Rough figures, taken from calculations and perturbed at random

[approximate HSE06] Hf1 O4 Zr1 in Pc, no. 7, scandium-silicon pair (Sc_{Hf}–Si_{Hf}), long-range-ordered alloy: acceptor ionization energy (0/-1) = 0.89 eV
[approximate HSE06] monoclinic HfO₂ in P2₁/c, no. 14, barium-carbon pair (Ba_{Hf}–C_{O}) (remark: the host may rearrange around Ba_Hf–C_O(+4); Ba_Hf–C_O(+4) may not be converged): (+4/+2) level relative to the valence band maximum = 1.91 eV